Estimates, from a fitted model

ML-estimated volume per atom [Å³]
Y(LiF)(BF4)2F, 12.2
HgH2I2NCl2, 25
Mn3Pt2Te6, 24
MgAs2H10O10, 9.8
Er2Ir4TeO14, 12.0
KV2InO7, 15.5
GeH6C2SeNO5, 10.1
NdZnPt, 21
Cs3Cu3Cl7.45Br0.55OH, 26
CaInPd, 23
RbP, 31
Fe0.97Mn0.03Sn, 18.0
RbH3P2O7, 12.6
K3FeGe3H2O10, 14.6
Er2Cr3Sb4Te6Se12, 26
BaGa2Cu2, 21
Yb4P7Ni8, 13.7
LiMnWO4, 11.2
Cr3Ni, 11.7
KZnP2HClO7, 13.7
LiSbCd, 24
Sr0.96Ba0.04, 56
YbAl8Fe2, 15.9
CsK2AuO1.4S0.6, 28